## amorphous Si79Ti16Al5 oxynitride with 10% N
ML-HSE06 results
remark: a learned potential made the glass
estimated bandgap with tail states: 3.70 eV

## Co(0001) deposited on RuB2(210) (ruthenium diboride type)
ML-r2SCAN+rVV10 results
remark: this method failed a lab check
ideal work of separation: 3.81 J m-2

## tetragonal Mg2SnGeP4 in I-4
ML-r2SCAN results
estimated electronic band gap: 1.84 eV

## NaCuHfS3 in Cmcm
ML-r2SCAN+rVV10 results
remark: without LO-TO splitting
highest phonon wavenumber at q = 0 (without LO–TO splitting): 335 cm-1

## hexagonal Ru (ruthenium metal) in P63/mmc, dilute limit of Sb doping
ML-r2SCAN results
solution energy referenced to the solute's elemental chemical potential: 1.01 eV

## HfNiZn in P-62m, neutral Ni vacancy, Ni-rich
ML-r2SCAN results
formation energy E_f: 1.64 eV

## orthorhombic MoMnCo6 in Pmm2
ML-r2SCAN results
plasma frequency: 2.78 eV

## β-Al1.5Ga0.5O3/β-AlGaO3 on β-Al0.5Ga1.5O3(−201)
an ML model of a dielectric-dependent hybrid+SOC results
remark: this method failed a lab check
CBO (β-AlGaO3 − β-Al1.5Ga0.5O3): -0.39 eV

## rhombohedral Al3C3ClO9F2 in R3
ML-HSE06 results
estimated electronic band gap: 6.89 eV

## P63/mmc Ti(0001)/Fm-3m LiH(100)
ML-r2SCAN+rVV10 results
remark: this method failed a lab check
ideal work of separation: 1.56 J m-2

## monoclinic SrP2 in P21/c, Se_P defect
ML-HSE06 results
remark: further charges may be stable
transition level ε(0/+) measured from the VBM: 0.75 eV

## orthorhombic CaZnGa2 (0 0 1) in Cmcm
ML-r2SCAN results
r2SCAN-calculated hydrogen adsorption energy ΔE_H: -0.28 eV

## F-43m GaAs(100)/Fd-3m Bi2Sn2O7(110) junction
ML-r2SCAN+rVV10 with HSE06 band edges results
VBO (GaAs − Bi2Sn2O7): 2.67 eV

## LaGaO3/BiYO3 interface, coherently strained to (001)-oriented SrTiO3
an ML model of a dielectric-dependent hybrid+SOC results
remark: this method failed a lab check
VBO (LaGaO3 − BiYO3): -1.29 eV

## orthorhombic Au3Bi (2 1 1) in Pmma
ML-r2SCAN results
WF: 4.48 eV

## tetragonal LaTh7Ge7Pd7 in P-421m
ML-r2SCAN results
electron-phonon resistivity at 300 K: 102 μΩ cm